Output of a DFT surrogate.

Q: What does ML-r2SCAN+U and HSE06 give for ZnHgAl$_{4}$O$_{8}$ (R3m, rhombohedral)?
A: The electronic permittivity is 3.52.